{"formula": "trigonal Tc₂Mo₂Nb₂Mg₃N₁₀", "sg": "P3̄m1", "xc": "ML-r²SCAN", "cohesion energy [eV/atom]": 5.63}
{"formula": "orthorhombic Ca₂TiGeC", "sg": "Cmcm", "xc": "ML-r²SCAN", "cohesion energy [eV/atom]": 4.62}
{"formula": "Hf2Zn2Al", "sg": "P4/mbm", "xc": "ML-r²SCAN", "cohesion energy [eV/atom]": 4.18}
{"formula": "rhombohedral Ir₂Ni₃Co₄Fe₃", "sg": "R3̄m", "xc": "ML-r²SCAN", "cohesion energy [eV/atom]": 5.17}
{"formula": "triclinic Ag₁₂Sr₅SO₁₄", "sg": "P1̄", "xc": "ML-r²SCAN", "cohesion energy [eV/atom]": 3.92}
{"formula": "tetragonal Ti₅Ta₃Sc₄N₁₀", "sg": "P4/mmm", "xc": "ML-r²SCAN", "cohesion energy [eV/atom]": 6.83}
{"formula": "monoclinic VInCa₂O₆", "sg": "C2/c", "xc": "ML-r²SCAN", "cohesion energy [eV/atom]": 5.53}
{"formula": "Cd16H16ClS3O4", "sg": "P-1", "xc": "ML-r2SCAN+rVV10", "cohesion energy [eV/atom]": 2.42}
{"formula": "rhombohedral Ba₂Mg₆SbAl", "sg": "R3̄m", "xc": "ML-r²SCAN", "cohesion energy [eV/atom]": 2.30}
{"formula": "monoclinic Sn₂As₂Te₅", "sg": "Cm", "xc": "ML-r2SCAN+rVV10", "cohesion energy [eV/atom]": 2.91}
{"formula": "Os4OP12", "sg": "Im-3", "xc": "ML-r²SCAN", "cohesion energy [eV/atom]": 5.08}
{"formula": "Ba5CdCu2Sb2O12", "sg": "P-1", "xc": "ML-r²SCAN", "cohesion energy [eV/atom]": 4.81}
{"formula": "orthorhombic Pd₃CaSr₂S₆", "sg": "Fmmm", "xc": "ML-r²SCAN", "cohesion energy [eV/atom]": 4.31}
{"formula": "monoclinic Ga₃Ni₂Ba₂", "sg": "C2/m", "xc": "ML-r²SCAN", "cohesion energy [eV/atom]": 3.52}
{"formula": "tetragonal Ni₂MnV", "sg": "P4/mmm", "xc": "ML-r²SCAN", "cohesion energy [eV/atom]": 4.55}
{"formula": "Ta2Ir6B", "sg": "Fm-3m", "xc": "ML-r²SCAN", "cohesion energy [eV/atom]": 7.78}
{"formula": "hexagonal PdAg₂Ca₂Si", "sg": "P6̄m2", "xc": "ML-r²SCAN", "cohesion energy [eV/atom]": 3.53}
{"formula": "orthorhombic In₄CuIrZn₂", "sg": "Amm2", "xc": "ML-r²SCAN", "cohesion energy [eV/atom]": 3.06}
{"formula": "Rb3V2Cd3AsO12", "sg": "P3m1", "xc": "ML-r²SCAN", "cohesion energy [eV/atom]": 4.41}
{"formula": "tetragonal Ag₃CaSr₂Sb₂As", "sg": "P4/nmm", "xc": "ML-r2SCAN+rVV10", "cohesion energy [eV/atom]": 3.48}
{"formula": "orthorhombic Mn₂NbZr₃B₂N₄", "sg": "Amm2", "xc": "ML-r²SCAN", "cohesion energy [eV/atom]": 6.45}
{"formula": "rhombohedral ordered ZnSe₀.₂₅S₀.₇₅", "sg": "R3m", "xc": "ML-r2SCAN+rVV10", "cohesion energy [eV/atom]": 3.23}
{"formula": "orthorhombic Si₅Al₁₁C₅P₁₁", "sg": "Pmm2", "xc": "ML-r2SCAN+rVV10", "cohesion energy [eV/atom]": 4.94}
{"formula": "tetragonal Au₄Pd₃RhBa₂", "sg": "P4̄m2", "xc": "ML-r²SCAN", "cohesion energy [eV/atom]": 3.97}
{"formula": "orthorhombic Sr₂CuS₃", "sg": "Pnma", "xc": "ML-r²SCAN", "cohesion energy [eV/atom]": 4.35}
{"formula": "cubic Hf₃AsSe₃", "sg": "Pm3̄m", "xc": "ML-r2SCAN+rVV10", "cohesion energy [eV/atom]": 5.73}
{"formula": "rhombohedral MnCa₇Sr₂₄O₃₂", "sg": "R3m", "xc": "ML-r²SCAN", "cohesion energy [eV/atom]": 5.34}
{"formula": "rhombohedral CuSi₃Ge₆B₃Pd₁₈", "sg": "R3̄m", "xc": "ML-r²SCAN", "cohesion energy [eV/atom]": 4.68}
{"formula": "NaSi2O3", "sg": "P-3m1", "xc": "ML-r²SCAN", "cohesion energy [eV/atom]": 5.42}
{"formula": "rhombohedral In₃Se₂", "sg": "R3̄m", "xc": "ML-r2SCAN+rVV10", "cohesion energy [eV/atom]": 3.17}
{"formula": "Mo8ReS15", "sg": "Cm", "xc": "ML-r2SCAN+rVV10", "cohesion energy [eV/atom]": 5.05}
{"formula": "trigonal Mo₂Se₅", "sg": "P3", "xc": "ML-r2SCAN+rVV10", "cohesion energy [eV/atom]": 4.18}